compound & symmetry & system & functional & remark & result \\
\hline
monoclinic ordered Sb$_2$Se$_{2.5}$S$_{0.5}$ & No. 14 & Se on the S site (SeS), Δμ at the growth limit of lowest defect ΔH$_f$ & ML-r2SCAN+rVV10 with HSE06 band edges & further charges may be stable & defect formation energy at mid-gap -0.1 eV \\
tetragonal BeSnAs$_2$ & No. 122 & - & ML-r2SCAN+rVV10 & - & average linear thermal expansion coefficient at room temperature 6 ×10⁻⁶ K⁻¹ \\